Machine-learning estimates, not calculations

According to estimated r2SCAN+rVV10, hexagonal CaIn2P2 (10-10) on a rhombohedral RbSmS2 (10-14) substrate has a W_sep of 0.6 J m-2.

According to estimated r2SCAN+rVV10, cubic Ir (111) on a monoclinic Mg3P2O8 (011) substrate (remark: this method failed a lab check: work of separation) has a W_sep of 0.66 J m-2.

According to estimated r2SCAN+rVV10, B2 ErMg (110) on a tetragonal Zr5Te4 (100) substrate has a W_sep of 1.47 J m-2.

At the estimated r2SCAN+rVV10 level, hexagonal Hf2S (0001) on a hexagonal AlB2 (10-12) substrate shows a W_sep of 3.99 J m-2.

According to estimated r2SCAN+rVV10, η′-Cu6Sn5 (100) on an anti-ThCr2Si2-type La2BiO2 (101) substrate has a W_sep of 1.16 J m-2.

At the estimated r2SCAN+rVV10 level, orthorhombic Ru5Si3 (110) on an antifluorite Mg2Si (110) substrate (remark: this method failed a lab check: work of separation) shows a W_sep of 3.05 J m-2.

At the estimated r2SCAN+rVV10 level, hexagonal MoN (11-20) on a wurtzite-derived Zn2PN3 (100) substrate (remark: this method failed a lab check: work of separation) shows a W_sep of 2.21 J m-2.

At the estimated r2SCAN+rVV10 level, cubic LaPt2 (110) on a rutile IrO2 (100) substrate shows a W_sep of 3.31 J m-2.

According to estimated r2SCAN+rVV10, Fd-3m Ge(111) on F-43m BAs(111)A has a W_sep of 2.22 J m-2.

According to estimated r2SCAN+rVV10, P6/mmm LaGa2(0001) on Fm-3m Pt(111) has a W_sep of 4.2 J m-2.

According to estimated r2SCAN+rVV10, Fm-3m LaH2(110) on I-4 Zr3Te(110) has a W_sep of 1.83 J m-2.

According to estimated r2SCAN+rVV10, Zn (0001) bonded to TaC (110) (rock salt type) (remark: this method has passed no lab check, and failed one on pairs that react) has a W_sep of 2.82 J m-2.